Crystal, Space group, Case, Method, Remark, Result
Co2C, Pnnm, (0 1 0) facet, ML-PBEsol, -, electron work function 4.68 eV
Pnma CaZrO3(100) on Fm-3m NaBr(110), -, -, ML-r2SCAN+rVV10 with HSE06 band edges, -, valence-band offset (CaZrO3 minus NaBr) 0.11 eV
KNb(AsO4)2, C2/m, -, ML-r2SCAN, -, me* 1.26 m_0
RbNiUS3, Cmcm, -, ML-r2SCAN, -, formation enthalpy -1.47 eV/atom
glassy As38S22Sb40, -, -, ML-r2SCAN+rVV10, a learned potential made the glass, ρ 5.04 g cm⁻³
PbS, Fm-3m, Pb_i, ML-HSE06, further charges may be stable, (0/+) defect level above the top of the valence band 0.77 eV
MgGa2SbRh3, R-3m, -, ML-r2SCAN, -, bulk modulus K 141 GPa
β-(AlxGa1−x)2O3 (x = 0.75)/β-Al1.25In0.25Ga0.5O3 heterostructure on β-Al0.5Ga1.5O3(001), -, -, an ML model of a dielectric-dependent hybrid + SOC, this method failed a lab check, valence-band offset (β-Al1.5Ga0.5O3 minus β-Al1.25In0.25Ga0.5O3) -0.11 eV